All results below come from a machine-learned surrogate that estimates what the named method would give; none is a calculation or measurement. Some random noise has been added.

The ML-predicted r2SCAN interfacial segregation energy for a single sulfur interstitial sitting between the YCu2 film and the SiGe(100) surface (remark: an idealized interface) is -5.6 eV.
ML-predicted r2SCAN puts the best-site segregation energy for the hafnium interstitial located at the Si(100)/Cr3Si boundary (remark: an idealized interface) at -3.4 eV.
Estimated interface segregation energy (lowest-energy interface site minus semiconductor bulk site) for gallium substituting for Si at the plane of contact between ScPd3 and Si(100) (remark: an idealized interface) (ML-predicted r2SCAN): -0.66 eV.
The ML-predicted r2SCAN data give the segregation energy per atom (most stable interface position minus a position inside the semiconductor) for the Sn_Si substitutional defect at the interface of Pt2Si on Si(110) (remark: an idealized interface) as -0.49 eV.
Checked the ML-predicted r2SCAN dopant segregation energy (positive if the dopant prefers the semiconductor interior to every interface site) for one zinc atom in place of a host Si atom located at the Si(100)/LaPd3 boundary (remark: an idealized interface) and got about -2.5 eV.
The best-site segregation energy (interface minus semiconductor interior) obtained with ML-predicted r2SCAN for an extra zinc atom between lattice sites placed at the ScNi2Ga-on-Si(100) interface (remark: an idealized interface) is -1.97 eV.
Within ML-predicted r2SCAN, the bulk-to-interface transfer energy (dopant energy at the best interface site minus that in the semiconductor) for a single sulfur interstitial where PtTe2 meets Si(110) (remark: an idealized interface) comes to about -2.1 eV.
Entry for Mo8P5 (relaxed from COD 1527600) on Si(111) with the Pd_i defect at the interface (remark: an idealized interface): ML-predicted r2SCAN interface segregation energy (lowest-energy interface site minus semiconductor bulk site) = -1.5 eV.
For the Be_Si substitutional defect at the junction of Nb3Ge and Si(100) (remark: an idealized interface), the minimum segregation energy (interface minus semiconductor interior, at the most favourable site) expected from ML-predicted r2SCAN is -2.1 eV.
Our ML-predicted r2SCAN estimate of the best-site segregation energy (interface minus semiconductor interior) for one boron atom in place of a host Ge atom where Li (bcc) meets Ge(110) (remark: an idealized interface) is -1.1 eV.
Within ML-predicted r2SCAN, the interface segregation energy for the tantalum interstitial at the Si(100) face beneath a layer of Nb (remark: an idealized interface) comes to -2.4 eV.
ML-predicted r2SCAN segregation energy per dopant atom for an extra hafnium atom between lattice sites sitting between the Pt3Ga film and the Si(100) surface (remark: an idealized interface): about -3.0 eV.
Going by ML-predicted r2SCAN, the dopant segregation energy (positive if the dopant prefers the semiconductor interior to every interface site) for nitrogen on a host lattice site at the interface of Sb on Si(111) (remark: an idealized interface) should be about -0.7 eV.
With ML-predicted r2SCAN, the segregation energy (minimum dopant energy over interface sites minus its energy within the semiconductor) for substitutional sulfur on the Si site placed at the Tl (hcp)-on-Si(100) interface (remark: an idealized interface) is -2.8 eV.
The ML-predicted r2SCAN number for the dopant segregation energy (best interface site relative to the semiconductor interior, negative if the interface is preferred) of one aluminum atom in place of a host Si atom at the junction of VSi2 and Si(110) (remark: an idealized interface) is -1.3 eV.
The ML-predicted r2SCAN functional places the interface segregation energy (referenced to the dopant inside the semiconductor, negative if the best interface site attracts it) for magnesium at a site normally held by Si at an interface site in the Ta2Si (CuAl2 type)/Si(100) stack (remark: an idealized interface) at about -2.5 eV.
System: substitutional tellurium on the Si site at the interface of Si(100) with an overlayer of Zr0.6Tm0.4O1.54N0.17 (remark: an idealized interface; a learned potential made the glass); functional: ML-predicted r2SCAN; interfacial dopant segregation energy: -1.64 eV.
System: an extra iron atom between lattice sites placed at the TaSi2 (CrSi2 type)-on-Ge(111) interface (remark: an idealized interface); functional: ML-predicted r2SCAN; segregation energy: -3.2 eV.
